Calculated results with some random noise added

Task: estimate the approximate DFT-HSE06 result for a defect pair of H in an interstitial position and F in an interstitial position in Si (remark: at or just beyond a band edge in HSE06).
Answer: (0/2+) charge transition level above the VBM 0.55 eV

Task: estimate the approximate DFT-HSE06 result for a defect pair of a vacant B site and B-site Mg in c-BN (remark: Mg_B–v_B(-4) may not be converged; Mg_B–v_B can rearrange into a lower defect; v_B(-3) may not be converged).
Answer: pair binding energy for Mg_B^- + Vac_B^3- -> (Mg_B-Vac_B)^4- (energy cost of separating the pair) -1.79 eV

Task: estimate the approximate DFT-HSE06 result for a defect pair of a vacant Te site and Cd-site Ga in CdTe.
Answer: pair binding energy for Ga_Cd^+ + Vac_Te^2+ -> (Ga_Cd-Vac_Te)^3+ (energy cost of separating the pair) -0.63 eV

Task: estimate the approximate DFT-HSE06 result for a defect pair of Hf-site Lu and Hf-site Ba in m-HfO2 (remark: the host may rearrange around Ba_Hf–Lu_Hf(-1)).
Answer: (3−/−) charge transition level above the VBM 2.56 eV

Task: estimate the approximate DFT-HSE06 result for a defect pair of Zr-site Hf and O-site Cl in baddeleyite (ZrO2).
Answer: pair binding energy for neutral pair from neutral constituents (energy cost of separating the pair) 0.02 eV

Q: What does approximate DFT-r2SCAN give for H_i migration in Nb?
A: The ΔE_m for 3D migration is 0.31 eV.

Task: estimate the approximate DFT-HSE06 result for a defect pair of a vacant O site and Si-site Al in sinoite (Si2N2O).
Answer: pair binding energy for Al_Si^- + Vac_O^2+ -> (Al_Si-Vac_O)^+ (energy cost of separating the pair) 2.02 eV

Task: estimate the approximate DFT-HSE06 result for a defect pair of O-site N and O-site N in cuprite (Cu2O).
Answer: pair binding energy for N_O^- + N_O^- -> (N_O-N_O)^2- (energy cost of separating the pair) -0.52 eV

Task: estimate the approximate DFT-HSE06 result for a defect pair of O in an interstitial position and O in an interstitial position in 4H-SiC (remark: O_i–O_i(+2) can rearrange into a lower defect).
Answer: pair binding energy for O_i^+ + O_i^+ -> (O_i-O_i)^2+ (energy cost of separating the pair) 1.64 eV

Task: estimate the approximate DFT-HSE06 result for a vacancy of Al next to interstitial H in zinc-blende AlAs in F-43m (remark: v_Al–H_i can rearrange into a lower defect; v_Al can rearrange into a lower defect).
Answer: pair binding energy for neutral pair from neutral constituents (energy cost of separating the pair) 2.42 eV

Task: estimate the approximate DFT-HSE06 result for a defect pair of a vacant Se site and Se-site Cl in 2H-WSe2 in P63/mmc, hexagonal.
Answer: pair binding energy for Cl_Se^0 + Vac_Se^- -> (Cl_Se-Vac_Se)^- (energy cost of separating the pair) 0.65 eV

Task: estimate the approximate DFT-HSE06 result for a defect pair of Na in an interstitial position and Si-site Ga in α-quartz SiO2 in P3221, trigonal.
Answer: pair binding energy for neutral pair from neutral constituents (energy cost of separating the pair) 7.39 eV

Task: estimate the approximate DFT-HSE06 result for a defect pair of a vacant O site and Hf-site La in ordered Hf0.5Zr0.5O2 in Pc, monoclinic (atomically ordered alloy).
Answer: pair binding energy for La_Hf^- + Vac_O^2+ -> (La_Hf-Vac_O)^+ (energy cost of separating the pair) 0.73 eV

Task: estimate the approximate DFT-r2SCAN result for Ge_i migration in C in Fd-3m, cubic (diamond-cubic, neutral charge state, unpaired electrons: 2) (remark: If the spin changes on the way, to 0 unpaired electrons, the barrier in r2SCAN could be as low as 7.22 eV, or lower if opposite spins part; If the spin changes on the way, to 0 unpaired electrons, the barrier in HSE06 could be as low as 7.20 eV, or lower if opposite spins part).
Answer: ΔE_m for 3D migration 7.47 eV

Task: estimate the approximate DFT-HSE06 result for N on O's site next to a vacancy of O in alpha-quartz GeO2 in P3121 (remark: N_O–v_O(+1) has rearranged away from the named sites).
Answer: pair binding energy for N_O^0 + Vac_O^+ -> (N_O-Vac_O)^+ (energy cost of separating the pair) 2.86 eV

Task: estimate the approximate DFT-HSE06 result for a vacancy of S next to a vacancy of W in 2H-WS2 in P63/mmc (remark: v_S–v_W(-3) may not be converged; at or just beyond a band edge in HSE06).
Answer: (3−/2−) charge transition level above the VBM 1.68 eV

Q: What does approximate DFT-HSE06 give for Al on Zn's site next to a vacancy of Zn in ZnTe in F-43m?
A: The pair binding energy for E_F at the CBM (energy cost of separating the pair) is 0.52 eV.

Task: estimate the approximate DFT-HSE06 result for a defect pair of an O self-interstitial and La-site Al in hexagonal La2O3 in P-3m1, trigonal.
Answer: pair binding energy for neutral pair from neutral constituents (energy cost of separating the pair) -0.51 eV

Task: estimate the approximate DFT-HSE06 result for a defect pair of a N self-interstitial and Al-site Si in AlN (remark: the host may rearrange around Si_Al–N_i(-2)).
Answer: pair binding energy for E_F at the CBM (energy cost of separating the pair) 2.08 eV

Q: What does approximate DFT-HSE06 give for F_i migration in GaAs (1- charge state)?
A: The ΔE_m for 3D migration is 1.64 eV.

Task: estimate the approximate DFT-HSE06 result for C on O's site next to Mg on Al's site in α-Al2O3 in R-3c (remark: the host may rearrange around C_O–Mg_Al(+3)).
Answer: (2+/3+) charge transition level above the VBM 2.71 eV

Q: What does approximate DFT-r2SCAN give for migration of the Ca_Be–Vac_Be pair in BeO in P63mc, hexagonal (wurtzite, 2- charge state)?
A: The migration energy in the (0 0 1) plane is 1.94 eV.

Q: What does approximate DFT-HSE06 give for a defect pair of a vacant Ga site and Ga-site Ca in β-Ga2O3 (remark: Ca_Ga–v_Ga(-3) may not be converged; Ca_Ga–v_Ga can rearrange into a lower defect)?
A: The (3−/−) charge transition level below the CBM is 2.2 eV.

Task: estimate the approximate DFT-HSE06 result for N on O's site next to a vacancy of O in rhombohedral LaAlO3 in R-3c.
Answer: pair binding energy for N_O^- + Vac_O^2+ -> (N_O-Vac_O)^+ (energy cost of separating the pair) 0.27 eV

Q: What does approximate DFT-HSE06 give for Br_i migration in Ge (1+ charge state)?
A: The ΔE_m for 3D migration is 1.71 eV.

Q: What does approximate DFT-HSE06 give for a defect pair of F in an interstitial position and Si-site Ga in zinc-blende Si0.5Ge0.5 (atomically ordered alloy) (remark: Ga_Si–F_i can rearrange into a lower defect; F_i can rearrange into a lower defect)?
A: The pair binding energy for Ga_Si^- + F_i^- -> (Ga_Si-F_i)^2- (energy cost of separating the pair) is -0.2 eV.

Task: estimate the approximate DFT-HSE06 result for a defect pair of a vacant In site and In-site Si in InP (remark: Si_In–v_In can rearrange into a lower defect; v_In can rearrange into a lower defect).
Answer: pair binding energy for Si_In^+ + Vac_In^3- -> (Si_In-Vac_In)^2- (energy cost of separating the pair) 1.1 eV

Task: estimate the approximate DFT-HSE06 result for a defect pair of In-site Zn and In-site Si in c-In2O3.
Answer: pair binding energy for neutral pair from neutral constituents (energy cost of separating the pair) 2.2 eV

Task: estimate the approximate DFT-HSE06 result for a defect pair of Ga-site Be and N-site As in GaN (remark: As_N–Be_Ga can rearrange into a lower defect).
Answer: (+/2+) charge transition level above the VBM -0.04 eV